Estimated by a model fitted to DFT

The nearest-neighbour pair of substitutional Sn on the Cu site and a single Co interstitial in cuprite Cu2O was studied in ML-estimated HSE06 (remark: shallow levels aren't counted), where its transition level above valence band (+1/0) equals 1.14 eV.

Within ML-HSE06, a complex of Na at a Si site and a Sn_Si substitution in beta-Si3N4 (remark: shallow levels aren't counted) is found to have a position of the +1/0 level above the VBM of 0.45 eV.

Within ML-estimated HSE06, Fe occupying one Hf site as a nearest neighbour of Ta occupying one Hf site in m-HfO2 (remark: shallow levels aren't counted) is found to have a transition level above valence band (0/-1) of 3.08 eV.

A complex of I in place of one O atom and Mo in place of one Ga atom in beta-Ga2O3 was studied in ML-HSE06 (remark: shallow levels aren't counted), where its location of ε(+4/+3) above the valence band edge equals 0.99 eV.